Estimated by a model fitted to DFT

crystal, method, remark, interface separation energy [J m⁻²]
SiO2(01-11) (P3_221) covered by Mn2Au(001) (I4/mmm), surrogate r²SCAN+rVV10, this method failed a lab check: work of separation, 2.07
YbHg(100) (Pm-3m) covered by TiSi(110) (Pnma), surrogate r²SCAN+rVV10, -, 2.19
VH2(111) (Fm-3m) covered by ZrH2(101) (I4/mmm), surrogate r²SCAN+rVV10, -, 2.17
Ag3Sn(100) (Pmmn) covered by VB2(10-11) (P6/mmm), surrogate r²SCAN+rVV10, -, 1.78
I41/amd Mo2N(100) on R-3m KYS2(10-14), surrogate r²SCAN+rVV10, this method failed a lab check: work of separation, 1
Sb(0001) (R-3m) covered by Y4C5(010) (Pbam), surrogate r²SCAN+rVV10, -, 1.3
GaAs(110) (F-43m) covered by Ti2Se(100) (Pnnm), surrogate r²SCAN+rVV10, this method failed a lab check: work of separation, 1.91
BaMg2Sb2(0001) (P-3m1) covered by SrMg2As2(10-11) (P-3m1), surrogate r²SCAN+rVV10, -, 0.86
Bi2Te3(0001) (R-3m) covered by TaP(101) (I4_1md), surrogate r²SCAN+rVV10, this method failed a lab check: work of separation, 1.12
CsF(100) (Fm-3m) covered by BaMg2P2(10-11) (P-3m1), surrogate r²SCAN+rVV10, -, 0.65
TiGa3(101) (I4/mmm) covered by TiSi(210) (Pnma), surrogate r²SCAN+rVV10, -, 2.6
SrZrO3(100) (Pm-3m) covered by YB6(110) (Pm-3m), surrogate r²SCAN+rVV10, this method failed a lab check: work of separation, 2.03
W2B(001) (I4/mcm) covered by MgAu(110) (Pm-3m), surrogate r²SCAN+rVV10, -, 3.29
Nb3B4(001) (Immm) covered by HfB2(0001) (P6/mmm), surrogate r²SCAN+rVV10, -, 5.08
InSe(0001) (R3m) covered by Ni2In3(0001) (P-3m1), surrogate r²SCAN+rVV10, this method failed a lab check: work of separation, 0.38
AgInSe2(101) (I-42d) covered by WN(10-12) (P-6m2), surrogate r²SCAN+rVV10, this method failed a lab check: work of separation, 2.39